Learned estimates of DFT results for real and hypothetical materials (not simulated directly):

With ML-r2SCAN with hybrid band edges, we obtain for amorphous Nb0.6Hf0.4O2.3 on monolayer WS2 (remark: a learned potential made the glass; this method failed a lab check) a conduction-edge offset (insulator minus the semiconductor) of 0.4 eV.
With ML-HSE06+SOC, we obtain for the interface of SiSn (9.375% Sn) with In0.6875Ga0.3125As0.1875P0.8125 (substrate: Si(001)) (remark: this method failed a lab check) a valence band offset of the first layer with respect to the second layer of 0.1 eV.
Calculations on TaC(100)/NaAlF4(010) with ML-r2SCAN+rVV10 with HSE06 band edges (remark: this method failed a lab check) yield an n-type Schottky barrier height of 2.3 eV.
With ML-r2SCAN+rVV10, we obtain for orthorhombic CaSnO3(010)/NbPd3(001) (remark: this method failed a lab check) a W_sep of 3.8 J m-2.
Calculations on YVSeS3 in P-1 with ML-r2SCAN+rVV10 yield a conduction-band effective mass of 2.5 m₀.
With ML-r²SCAN, we obtain for Ag16Cu8AuO4(PO4)7 in P1 an estimated electronic band gap of 0.2 eV.
With ML-r²SCAN, we obtain for monoclinic Gd3Zn4Cu2Ge2Au4 in C2/m a G-modulus of 37 GPa.
With ML-r²SCAN, we obtain for monoclinic Ta3SCl7 in Cm an electronic part of the relative permittivity at the r²SCAN level of 5.5.
With ML-r2SCAN on a learned potential's paths, we obtain for migration of the gallium interstitial in orthorhombic ordered ThAl0.5Ga0.5Si in Imm2 (path: the easiest) an E_m of 0.5 eV.
With ML-r²SCAN, we obtain for La2O3-Nb2O5-TiO2 glass (38.7 mol% Nb2O5 and 19.8 mol% TiO2, balance La2O3) (remark: a learned potential made the glass) a low-frequency dielectric constant of 23.
Calculations on cubic BeMn3S4 in P-43m with ML-HSE06 yield an estimated electronic band gap of 3.4 eV.
Calculations on FrCs2K3Ag8Te5Se2 in P1 with ML-r2SCAN+rVV10 yield a G-modulus of 9 GPa.
Calculations on a Rh/AlN(000-1) Schottky contact with ML-r²SCAN yield an areal energy density of the interface of 2.3 J m-2.
Calculations on crystalline Al3Ta on amorphous HfO2 with ML-r²SCAN (remark: a learned potential made the glass) yield an unrelaxed W_sep of 2.1 J m-2.
With ML-r2SCAN+rVV10, we obtain for cubic Rb8SnSb4 in Fd-3m a m_h of 3 m₀.
Calculations on trigonal CrGe4Mo2N in P-31m with ML-r²SCAN yield a room-temperature resistivity of 59 μΩ cm.